Estimates for ideal, clean interfaces

compound; functional; remark; result
Ag (111) deposited on B-terminated rhombohedral MoB2-type MoB2 (0001); surrogate r²SCAN+rVV10; this method has passed no lab check, and failed one on pairs that react; interfacial cleavage energy 2.25 J m-2
TiRe (110)/Na3As (0001); surrogate r²SCAN+rVV10; this method failed a lab check: work of separation; work of separation (WoS) 1.3 J m-2